Machine-learning estimates:

We ran ML-r²SCAN on MgScIrS₄ (Imma) (temperature: 300) and found that its κL (avg., isotopically pure, 300 K, r2SCAN-BTE) is 13.7 W/mK.
We ran ML-r2SCAN+U on Li4TaVO6 (C2) (at 300 K) and found that its isotopically pure κph is 3.5 W/mK.